Learned estimates of DFT results.

| formula | space group | case | functional | remark | result |
|---|---|---|---|---|---|
| Ni7Ta6Si78H9 glass (at.%, density 2.281 g/cm³) | - | - | ML-r²SCAN | a learned potential made the glass | static k value 17.4 |
| Sn2TeO5 | C2/c | neutral tin-site vacancy, Sn-rich | ML-r²SCAN | - | formation energy E_f 2.94 eV |
| IrO2(101) on LaN(100) | - | - | ML-r2SCAN+rVV10 with HSE06 band edges | this method failed a lab check | barrier height ΦBn 0.01 eV |
| Mg3C7O13Cl | F-43c | - | ML-r²SCAN | - | hole effective mass mh* 11.4 m_0 |
| Al24Si23Sb17Te36 glass (at.%) | - | - | ML-r²SCAN | a learned potential made the glass | static k value 16.2 |
| ScCu/ZnO(000-1) stack | - | - | ML-r2SCAN with HSE06 band edges | this method failed a lab check | barrier height ΦBn -0.18 eV |
| Ga12Si13Te75 glass (at.%) | - | - | ML-r2SCAN+D3 | a learned potential made the glass | E_form -0.03 eV atom⁻¹ |
| Cu2O | Cmcm | neutral copper-site vacancy, Cu-rich | ML-r²SCAN | - | formation energy E_f 0.29 eV |